Surrogate-model predictions

Q: What does ML-r2SCAN+rVV10 give for tetragonal YB4 (110)/cubic SrMg (100)?
A: The work of separation W_sep is 2.7 J m-2.

Task: estimate the ML-r2SCAN+rVV10 result for cubic Ni3Si (110)/tetragonal AlInAs2 (100) [zincblende (110)] (remark: this method failed a lab check: work of separation).
Answer: work of separation W_sep 3.1 J m-2

Task: estimate the ML-r2SCAN+rVV10 result for cubic HoTl (110)/orthorhombic CaTiO3 (010) (remark: this method failed a lab check: work of separation).
Answer: work of separation W_sep 2.3 J m-2

Q: What does ML-r2SCAN+rVV10 give for Pd (001) on VSi2 (11−21) (remark: this method has passed no lab check, and failed one on pairs that react)?
A: The work of separation W_sep is 4.3 J m-2.

Q: What does ML-r2SCAN+rVV10 give for hexagonal Be (10-10)/cubic LiZn (110)?
A: The work of separation W_sep is 2.4 J m-2.

Q: What does ML-r2SCAN+rVV10 give for hexagonal Ti5Si3 (10-11)/orthorhombic YSi (010)?
A: The work of separation W_sep is 2.6 J m-2.

Task: estimate the ML-r2SCAN+rVV10 result for hexagonal Tm (10-10)/cubic VTc (100).
Answer: work of separation W_sep 3.9 J m-2

Task: estimate the ML-r2SCAN+rVV10 result for Fm-3m Ag(100) on P63/mmc PtSn(10-10).
Answer: work of separation W_sep 1.6 J m-2